Estimates, from a fitted model

Columns: ML-estimated elastic stiffness constant C33 [GPa]; ML-estimated enthalpy of formation ΔH_f [eV/atom]
Al0.41K0.0015In0.0285Ga0.56Br | 29.5, -0.9
YZnO3 | 233, -2.8
Te0.94Se0.06 | 66, -0.02
CeRhPb5 | 104, -0.39
BaSn2I9Cl | 19.7, -0.8
CaIF | 20.7, -3.0
LiIr4F13 | 69, -1.6
ZnAl0.5In1.5Se4 | 62, -0.79
Sc0.4In0.6N | 247, -0.9
GaP0.9As0.1O4 | 104, -2.4
CeSbSe4 | 68, -1.0
CeSb5Rh | 147, -0.61
ZnGa | 109, -0.06
Se0.9S0.1 | 74, 0.01
BiK | 39.7, -0.44
Cr5P3 | 243, -0.55